A machine-learned model estimated all of the following values to approximate the stated functional; they are not calculations or measurements. Some random noise has been added.

Using estimated HSE06, we find that the pair stabilization energy (energy saved by combining two neutral defects into a neutral complex) for the 1NN complex of a single vanadium interstitial with the Be_Ge substitutional defect in Ge is 1.9 eV.
The estimated HSE06 interstitial-to-cluster binding energy for an interstitial Fe atom attached to a complex of one vacancy and two N on adjoining lattice sites in silicon (remark: all defects neutral) is 1.7 eV.
Property: binding energy (energy released when two neutral defects form a neutral pair); system: Si containing a single Cl interstitial and Br occupying one Si site as nearest neighbours; estimated HSE06 value: about 2.5 eV.
Applied to substitutional Ta on the Ge site immediately neighbouring the Na_i defect in SiGe, ordered as zinc blende (the real alloy is random) (remark: all defects neutral), estimated HSE06 gives the defect-pair binding energy as about 0.9 eV.
Within the estimated HSE06 approximation, the complex binding energy (sum of the two neutral formation energies minus that of the neutral pair) for silicon containing substitutional Au on the Si site and Ag substituting for Si as nearest neighbours takes the value 0.77 eV.
Evaluating the defect-pair binding energy for SiGe, ordered as zinc blende (the real alloy is random) with B at an interstitial site sitting right next to an extra Pd atom between lattice sites (remark: all defects neutral) with estimated HSE06 gives 1.54 eV.
The estimated HSE06 result for the total binding energy of a single SnMgV defect in germanium (remark: all defects neutral) is 2.46 eV.
